Approximate values from a learned model for materials that may not exist.

[ML-r2SCAN] ScVSb (Pmmn): resistivity × MFP, worst axis = 67 ×10⁻¹⁶ Ω m²
[ML-r2SCAN] La8PdGa4 (P42): resistivity × MFP, worst axis = 52 ×10⁻¹⁶ Ω m²
[ML-r2SCAN] Th6AgGe4Sb3Te8 (P-1): resistivity × MFP, worst axis = 367 ×10⁻¹⁶ Ω m²
[ML-r2SCAN] La2Ni4Zn3 (C2/m): resistivity × MFP, worst axis = 25.9 ×10⁻¹⁶ Ω m²
[ML-r2SCAN] MgTa3N (Cmcm): resistivity × MFP, worst axis = 33.9 ×10⁻¹⁶ Ω m²
[ML-r2SCAN] Ca2Pt2Zn15 (R-3m): resistivity × MFP, worst axis = 19.1 ×10⁻¹⁶ Ω m²
[ML-r2SCAN] MnCo3Ni6Rh2 (Pbam): resistivity × MFP, worst axis = 12.0 ×10⁻¹⁶ Ω m²
[ML-r2SCAN] Y2Fe3Si2NiC (P-6m2): resistivity × MFP, worst axis = 60 ×10⁻¹⁶ Ω m²